The standard ML-estimated enthalpy of formation of Fe22 Pu3 (I4_1/amd) is 0.00 eV/atom.